## Be2La2BaH2 in P42/mmc, tetragonal
ML-PBEsol results
incompressibility: 34 GPa

## BeMn2YO in P4/mmm, tetragonal
ML-r²SCAN results
rigidity modulus: 65 GPa